Machine-learning estimates, not calculations

## HfO2 in Pca21, B migration by the vacancy mechanism, polar orthorhombic, on Hf's site, paired with a vacancy of Hf, charge -5
ML-hybrid DFT (HSE06) results
migration barrier: 2.18 eV

## NiSi in Pnma, Ti migration by the vacancy mechanism, orthorhombic, on Si's site, paired with a vacancy of Si
ML-DFT (r2SCAN) results
migration barrier: 1.66 eV

## 4H-SiC in P63mc, Ge on Si's site next to Zn on C's site
surrogate hybrid DFT (HSE06) results
remark: shallow levels aren't counted
(+1/+2) double donor level below the conduction band: 3.06 eV

## wurtzite ZnO in P63mc, interstitial Li next to interstitial Li
surrogate hybrid DFT (HSE06) results
pairing energy (> 0 is attractive) for (Li$_\text{i}$-Li$_\text{i}$)$^{+2}$ from Li$_\text{i}^{+1}$ + Li$_\text{i}^{+1}$: -0.32 eV

## CdTe, phosphorus-fluorine pair (P$_\text{Te}$–F$_\text{Te}$)
surrogate hybrid DFT (HSE06) results
pairing energy (> 0 is attractive) for (F$_\text{Te}$-P$_\text{Te}$)$^{0}$ from F$_\text{Te}^{+1}$ + P$_\text{Te}^{-1}$: 0.44 eV

## α-Al2O3 in R-3c, Li on Al's site next to S on O's site
surrogate hybrid DFT (HSE06) results
pairing energy (> 0 is attractive) for (Li$_\text{Al}$-S$_\text{O}$)$^{-1}$ from Li$_\text{Al}^{-2}$ + S$_\text{O}^{+1}$: 1.73 eV

## ZrSiO4 in I41/amd, Nb on Si's site next to Ni on Zr's site
ML-predicted hybrid DFT (HSE06) results
pairing energy (> 0 is attractive) for Fermi energy at the valence band edge: 0.04 eV

## 2H-MoS$_{2}$, tin-phosphorus pair (Sn$_\text{Mo}$–P$_\text{S}$)
surrogate hybrid DFT (HSE06) results
pairing energy (> 0 is attractive) for Fermi energy at the conduction band edge: -0.88 eV

## GaN, oxygen-boron pair (O$_\text{i}$–B$_\text{Ga}$)
ML-estimated hybrid DFT (HSE06) results
pairing energy (> 0 is attractive) for neutral defects: 0.92 eV

## Ge, oxygen-lithium pair (O$_\text{i}$–Li$_\text{i}$)
ML-predicted hybrid DFT (HSE06) results
pairing energy (> 0 is attractive) for Fermi energy at the conduction band edge: 0.38 eV

## h-BN in P6$_{3}$/mmc, nitrogen-cadmium pair (N$_\text{B}$–Cd$_\text{B}$)
estimated hybrid DFT (HSE06) results
pairing energy (> 0 is attractive) for neutral defects: 2.47 eV

## c-In$_{2}$O$_{3}$, molybdenum-molybdenum pair (Mo$_\text{In}$–Mo$_\text{In}$)
estimated hybrid DFT (HSE06) results
pairing energy (> 0 is attractive) for Fermi energy at the conduction band edge: -0.67 eV